These calculated values have been blurred a little, so none is exact

Compound & Case & Functional & Transition level ε(0/1-) measured from the VBM [eV] \\
\hline
monoclinic HfO$_{2}$ & oxygen vacancy defect paired with carbon incorporated on the oxygen sublattice & approximate DFT-HSE06 & 4.97 \\